# Estimates from a network trained on simulations for possibly hypothetical materials (not calculations)

ML-DFT (r2SCAN) run on Y3BiSbSe (Immm), (011) surface finished: vacuum work function = 3.17 eV
ML-DFT (r2SCAN) run on Ta2RuB2 (Immm), (123) surface finished: vacuum work function = 4.62 eV
ML-DFT (r2SCAN) run on TiW2 (P-3m1), (11-20) surface finished: vacuum work function = 4.74 eV
ML-DFT (r2SCAN) run on Zr2Ta5Al13 (P4/mmm), (115) surface finished: vacuum work function = 4.42 eV
ML-DFT (PBEsol) run on Nb6PdSb (Pm-3), (210) surface finished: vacuum work function = 4.14 eV
ML-r²SCAN+rVV10 run on Er6GaTe3S2 (C2/m), (11-1) surface finished: vacuum work function = 3.10 eV
ML-DFT (r2SCAN) run on LaGe3B (P6/mmm), (10-12) surface finished: vacuum work function = 3.90 eV
ML-DFT (r2SCAN) run on TaSn2 (Cmce), (111) surface finished: vacuum work function = 4.28 eV